Surrogate-model predictions

compound	theory	remark	interfacial work of separation [J/m2]
VTc(100)/SiC(110) (F$\bar{4}$3m) junction	ML-estimated r2SCAN+rVV10	this method failed a lab check: work of separation	4.83
LaYO$_{3}$(001)/rhombohedral GeTe(11$\bar{2}$0) junction	ML-estimated r2SCAN+rVV10	-	1.17
Zr$_{3}$Al$_{3}$C$_{5}$(0001)/TiRu(110) junction	ML-estimated r2SCAN+rVV10	-	3.3
CrN(100)/cubic CdS(110) junction	ML-estimated r2SCAN+rVV10	-	0.66
P6/mmm YGa2(0001) on R-3m Ba2NF(0001)	ML-estimated r2SCAN+rVV10	this method failed a lab check: work of separation	1.19
PtSi(011)/ScAl$_{3}$C$_{3}$(0001) junction	ML-estimated r2SCAN+rVV10	this method failed a lab check: work of separation	3.66
Pnnm Zr2Se(010) on I4/mcm CoSn2(100)	ML-estimated r2SCAN+rVV10	-	2.28
Sb$_{2}$Te(0001)/Al(110) junction	ML-estimated r2SCAN+rVV10	-	0.7
LaCuO$_{3}$(01$\bar{1}$2)/PdS$_{2}$(001) junction	ML-estimated r2SCAN+rVV10	this method failed a lab check: work of separation	1.04
ThSe(100)/LaSb(100) junction	ML-estimated r2SCAN+rVV10	-	0.73
hexagonal NbN(10$\bar{1}$0)/Tm(0001) junction	ML-estimated r2SCAN+rVV10	-	3.91
ZrTe(10$\bar{1}$0)/CaAl$_{4}$O$_{7}$(110) junction	ML-estimated r2SCAN+rVV10	this method failed a lab check: work of separation	0.55
Ti$_{2}$AlN(0001)/OsP$_{2}$(010) junction	ML-estimated r2SCAN+rVV10	this method failed a lab check: work of separation	5.64
YGe(001)/HoHg(111) junction	ML-estimated r2SCAN+rVV10	-	1.94
β-Co(111)/Sb$_{2}$Te$_{2}$Se(0001) junction	ML-estimated r2SCAN+rVV10	this method failed a lab check: work of separation	1.14
Mo(110)/BaHfN$_{2}$(001) junction	ML-estimated r2SCAN+rVV10	this method failed a lab check: work of separation	0.89